Neural-network predictions for materials that may not exist

Compound; Symmetry; Case; Functional; Remark; Result
Re (0001) on LaPO₄ (010); -; -; ML-r2SCAN+rVV10 with HSE06 band edges; -; n-type SBH 3.4 eV
Al₄Sb₃As; P4̄3m; point defect Mg_Al; ML-DFT-HSE06; further charges may be stable; transition level ε(+/0) measured from the VBM 0.0 eV